Surrogate-model predictions for materials that may not exist (not simulated directly)

Calculations on W migration by the interstitial mechanism in PrNdW2N6 (space group Pc) (charge: 3, path: the easiest) with ML-r²SCAN on a learned potential's paths yield a diffusion energy barrier of 1.38 eV.
With ML-r²SCAN on a learned potential's paths, we obtain for C migration by the vacancy mechanism in Ni3C (space group P6322) (path: the easiest) a diffusion energy barrier of 1.35 eV.
With ML-r²SCAN on a learned potential's paths, we obtain for yttrium diffusion via vacancies in YNbO4 (space group P2/c) (ion charge: 3, path: the easiest) a diffusion energy barrier of 2.62 eV.
With ML-r²SCAN on a learned potential's paths, we obtain for Ac_i migration in Ac3GdO6 (space group Ia-3) (ion charge: 3, path: the easiest) a diffusion energy barrier of 1.02 eV.
Calculations on Sr_i migration in SrPtO3 (space group P4mm) (ion charge: 2, path: the easiest) with ML-r²SCAN on a learned potential's paths yield a diffusion energy barrier of 0.95 eV.
With ML-r²SCAN+rVV10 on a learned potential's paths, we obtain for bromine diffusion via vacancies in Eu4OBr6 (space group P6_3mc) (ion charge: -1, path: the easiest) a diffusion energy barrier of 0.48 eV.
Calculations on Sr_i migration in Sr5Ta4O15 (space group P-3c1) (ion charge: 2, path: the easiest) with ML-HSE06 on a learned potential's paths yield a diffusion energy barrier of 0.36 eV.
Calculations on oxygen diffusion via vacancies in CaNi4O8 (space group R-3m) (ion charge: -2, path: the easiest) with ML-r²SCAN+U on a learned potential's paths yield a diffusion energy barrier of 1.60 eV.
Calculations on Bi_i migration in CsRbTh3Bi2P4 (space group P2_1/c) (path: the easiest) with ML-HSE06 on a learned potential's paths yield a diffusion energy barrier of 0.60 eV.
Calculations on fluorine diffusion via vacancies in Rb2Sb2(SeO3)3F2 (space group Cm) (ion charge: -1, path: the easiest) with ML-HSE06 on a learned potential's paths yield a diffusion energy barrier of 0.49 eV.
Calculations on Zn migration by the vacancy mechanism in ZnF2 (space group P42/mnm) (charge: 2, path: the easiest) with ML-HSE06 on a learned potential's paths yield a diffusion energy barrier of 0.77 eV.
Calculations on Zn migration by the interstitial mechanism in Zn2Bi4Te2SeO11 (space group P21) (charge: 2, path: the easiest) with ML-HSE06 on a learned potential's paths yield a diffusion energy barrier of 0.58 eV.
With ML-HSE06 on a learned potential's paths, we obtain for Ag migration by the interstitial mechanism in YAgSe2 (space group C2/m) (charge: 1, path: the easiest) a diffusion energy barrier of 0.35 eV.
With ML-r²SCAN+U on a learned potential's paths, we obtain for W migration by the interstitial mechanism in Y11PdW12O48 (space group Pm) (charge: 3, path: the easiest) a diffusion energy barrier of 1.71 eV.
With ML-r²SCAN+rVV10 on a learned potential's paths, we obtain for barium diffusion via vacancies in Ba5P3F (space group I4/mcm) (ion charge: 2, path: the easiest) a diffusion energy barrier of 0.64 eV.
With ML-HSE06 on a learned potential's paths, we obtain for gold diffusion via vacancies in AuVO3 (space group R-3) (ion charge: 1, path: the easiest) a diffusion energy barrier of 0.44 eV.
Calculations on cerium diffusion via vacancies in Ba7Ce14Mn7InS36 (space group C2) (ion charge: 2, path: the easiest) with ML-r²SCAN+rVV10 on a learned potential's paths yield a diffusion energy barrier of 1.96 eV.
Calculations on Ti_i migration in NaHoTi2MnO8 (space group P2_1/m) (ion charge: 3, path: the easiest) with ML-r²SCAN on a learned potential's paths yield a diffusion energy barrier of 1.81 eV.
With ML-r²SCAN on a learned potential's paths, we obtain for As_i migration in TiAs12O20 (space group P-1) (ion charge: 1, path: the easiest) a diffusion energy barrier of 0.62 eV.
Calculations on oxygen diffusion via vacancies in Mg2MoO5 (space group P-1) (ion charge: -2, path: the easiest) with ML-r²SCAN on a learned potential's paths yield a diffusion energy barrier of 0.83 eV.
With ML-r²SCAN on a learned potential's paths, we obtain for titanium diffusion via vacancies in TiFe4Ga (space group F-43m) (path: the easiest) a diffusion energy barrier of 1.57 eV.
With ML-HSE06 on a learned potential's paths, we obtain for magnesium diffusion via vacancies in ordered MgSe0.5S0.5 (space group P3m1) (ion charge: 1, path: the easiest) a diffusion energy barrier of 0.76 eV.
With ML-HSE06 on a learned potential's paths, we obtain for Zn migration by the vacancy mechanism in ZnP4 (space group P21/c) (charge: 2, path: the easiest) a diffusion energy barrier of 1.20 eV.
Calculations on Ge migration by the vacancy mechanism in GeSi2 (space group R-3m) (path: the easiest) with ML-r²SCAN on a learned potential's paths yield a diffusion energy barrier of 0.74 eV.